Estimates, from a fitted model

Columns: ML-estimated electrical resistivity [μΩ cm]; ML-estimated thermal conductivity [W/(cm K)]; ML-estimated characteristic Debye temperature [K]
Fe<sub>3.02</sub>NiCo<sub>0.06</sub>Ga<sub>0.15</sub>P<sub>1.77</sub> (Pnma, No. 62): 155 0.051 450
Mn<sub>2</sub>NiGe (Pnma, No. 62): 153 0.085 390
LaZrTaNbC<sub>4</sub>: 72 0.162 510
Ta<sub>0.9</sub>Nb<sub>0.1</sub>C: 31.6 0.460 610
Ga<sub>8</sub>IrO<sub>2</sub>: 73 0.076 280
Na1.8Mo6Se5.76S0.24: 128 0.0208 210
RbMn2As2: 286 0.0216 210
Rb<sub>1.04</sub>Al<sub>0.98</sub>Ga<sub>0.014</sub>Si<sub>0.96</sub> (P4/nmm, No. 129): 369 0.0356 270
Al0.744B2Au0.186: 12.6 0.71 770
ScPd<sub>2</sub>Sb<sub>2</sub>: 59 0.140 200
Dy0.9Pr0.1Bi: 43.5 0.056 190
Nb2.8Pd0.2Sb: 85 0.127 340
CoHC<sub>2</sub>: 61 0.145 570
LiGeRh: 48.4 0.184 300
RbCu<sub>2</sub>Se<sub>2</sub>: 140 0.0431 190